Machine-learning estimates, not calculations

Compound, Functional, Remark, Work of separation [J/m²]
cubic Pd(100) grown on cubic Th(111), estimated r2SCAN+rVV10, -, 4.8
Ag(111)/AlN(11−20) interface, estimated r2SCAN+rVV10, this method failed its lab check, 1.2
orthorhombic SrCaSn(100) grown on tetragonal CaCrO4(110), estimated r2SCAN+rVV10, -, 1.5
trigonal CaZn2P2(0001) grown on trigonal Pr2O3(0001), estimated r2SCAN+rVV10, -, 1.6
CuAu(101) on Ta-ended TaN(0001) (ε-TaN structure), estimated r2SCAN+rVV10, "this method has passed no lab check, and failed one on pairs that react", 4.5
P63/mmc TiSe(10-10) on F-43m ZnS(100), estimated r2SCAN+rVV10, this method failed a lab check: work of separation, 1.3
Zn(0001)/SrO(110) interface, estimated r2SCAN+rVV10, this method failed a lab check: a work of adhesion's change between two substrates, 1.2
Tl(0001)/KMgF3(110) interface, estimated r2SCAN+rVV10, this method failed a lab check: a work of adhesion's change between two substrates, 0.3
tetragonal TiAlN2(001) [rock salt (100)] grown on orthorhombic Sr3P4(100), estimated r2SCAN+rVV10, this method failed a lab check: work of separation, 1.1
orthorhombic NiSi(001) grown on tetragonal Pd4Se(100), estimated r2SCAN+rVV10, -, 4.2
Pm-3m YAg(110) on F-43m ZnTe(110), estimated r2SCAN+rVV10, this method failed a lab check: work of separation, 1.5
cubic HfC(100) grown on tetragonal CuGaS2(110), estimated r2SCAN+rVV10, this method failed a lab check: work of separation, 0.9
tetragonal Mo2B(001) grown on orthorhombic In4Se3(010), estimated r2SCAN+rVV10, this method failed a lab check: work of separation, 1.7
P42/mnm V8N(110) on P63/mmc Sc2O2S(0001), estimated r2SCAN+rVV10, this method failed a lab check: work of separation, 2.2
cubic ScSe(100) grown on cubic ScRh3(100), estimated r2SCAN+rVV10, -, 3.2
Pm-3m Cu3Au(111) on Fm-3m TiN(100), estimated r2SCAN+rVV10, -, 1.7
tetragonal TiAl(101) grown on cubic LaB6(111), estimated r2SCAN+rVV10, -, 3.4
hexagonal Ho(10-10) grown on orthorhombic Si2N2O(100), estimated r2SCAN+rVV10, this method failed a lab check: work of separation, 3.8
cubic Pd3Sn(100) grown on orthorhombic Cu3Ge(001), estimated r2SCAN+rVV10, -, 3.1
TiSi2(111) (Fddd) grown on cubic LaSb(100), estimated r2SCAN+rVV10, -, 1.4
rhombohedral Y2C(10-14) grown on cubic TbHg(100), estimated r2SCAN+rVV10, -, 2.4
hexagonal NbAu2(10-10) grown on cubic ScAuSn(110), estimated r2SCAN+rVV10, this method failed a lab check: work of separation, 3.3
cubic Cu(100) grown on monoclinic NdCuS2(001), estimated r2SCAN+rVV10, this method failed a lab check: work of separation, 1.3
tetragonal Pd4Se(001) grown on cubic BeSe(100), estimated r2SCAN+rVV10, this method failed a lab check: work of separation, 2.1